Estimates for ideal, clean interfaces

{"formula": "FePt(001) (P4/mmm)/SrTa₂O₆(100) (Pnma) junction", "xc": "ML-estimated r2SCAN+rVV10", "remark": "this method failed a lab check: work of separation", "interface separation energy [J/m²]": 1.42}
{"formula": "TiSi₂(001) (Cmcm)/Y₂C₃(110) (I4̄3d) junction", "xc": "ML-estimated r2SCAN+rVV10", "interface separation energy [J/m²]": 2.28}